ML-r2SCAN meta-GGA gives Ca5Zn19Si12 (space group P-62m) an electrical resistivity times electron mean free path (ρ·λ) for transport along the best axis of 31.3 ×10⁻¹⁶ Ω m².

ML-r2SCAN meta-GGA gives ordered Ga₀.₇₅Al₀.₀₆₂₅In₀.₁₈₇₅ (space group #47) an electrical resistivity times electron mean free path (ρ·λ) for transport along the best axis of 7.8 ×10⁻¹⁶ Ω m².

ML-r2SCAN meta-GGA gives intermetallic Fe₂Pd₆Al (space group #69) an electrical resistivity times electron mean free path (ρ·λ) for transport along the best axis of 10.7 ×10⁻¹⁶ Ω m².

ML-r2SCAN meta-GGA predicts that the strontium palladium magnesium arsenide Sr₂Pd₄Mg₃As (space group #115) has an electrical resistivity times electron mean free path (ρ·λ) for transport along the best axis of 17.7 ×10⁻¹⁶ Ω m².

ML-r2SCAN meta-GGA gives ScZrAsP (space group #166) an electrical resistivity times electron mean free path (ρ·λ) for transport along the best axis of 14.5 ×10⁻¹⁶ Ω m².

ML-r2SCAN meta-GGA predicts that intermetallic UYTi₂ (space group #26) has an electrical resistivity times electron mean free path (ρ·λ) for transport along the best axis of 23.3 ×10⁻¹⁶ Ω m².

ML-r2SCAN meta-GGA predicts that intermetallic Ta₁₂Cu₁₅Pt₅W (space group #28) has an electrical resistivity times electron mean free path (ρ·λ) for transport along the best axis of 13.1 ×10⁻¹⁶ Ω m².

ML-r2SCAN meta-GGA gives the lanthanum palladium nitride La₄PdN (space group #15) an electrical resistivity times electron mean free path (ρ·λ) for transport along the best axis of 24.8 ×10⁻¹⁶ Ω m².

ML-r2SCAN meta-GGA predicts that Sr5Au5Al2 (space group C2/m) has an electrical resistivity times electron mean free path (ρ·λ) for transport along the best axis of 19.5 ×10⁻¹⁶ Ω m².

ML-r2SCAN meta-GGA predicts that Ca₂MgZn₈Ga₄Cu₃ (space group #139) has an electrical resistivity times electron mean free path (ρ·λ) for transport along the best axis of 12.9 ×10⁻¹⁶ Ω m².

ML-r2SCAN meta-GGA gives Ni4Zn3Mg (space group Pmma) an electrical resistivity times electron mean free path (ρ·λ) for transport along the best axis of 9.2 ×10⁻¹⁶ Ω m².

ML-r2SCAN meta-GGA predicts that intermetallic InTi₂Al₆ (space group #191) has an electrical resistivity times electron mean free path (ρ·λ) for transport along the best axis of 11.5 ×10⁻¹⁶ Ω m².